strontium lanthanum yttrium arsenide (Sr₁₅La₂Y₃As₁₅) (P2₁3, no. 198), for T = 300 K
functional: ML-r²SCAN+rVV10
isotopically pure lattice thermal conductivity: 1.1 W/(m K)

MnAl4CoB3Pt3 (F-43m), (110) surface
functional: ML-r²SCAN
surface energy: 1.6 J/m²

BNbO₄ (P4̄m2, no. 115)
functional: ML-r²SCAN and HSE06
static permittivity: 15

a-ZrPYOx (Zr:P:Y = 52:26:22)
functional: ML-r²SCAN with HSE06's shift
remark: a learned potential made the glass; this method failed a lab check
predicted Tauc gap: 5.4 eV